Machine-learning estimates, not calculations

polar orthorhombic HfO2 (space group Pca21), first-neighbour pair formed by a vacant O site and the W_Hf substitutional defect; ML-HSE06 (remark: shallow levels aren't counted); transition level above valence band (+3/+2) 3.12 eV